Surrogate-model predictions for materials that may not exist.

ML-HSE06 run on Tl3Zn2Sb3O3F10 (C2/c) finished: optical permittivity ε_opt = 3.27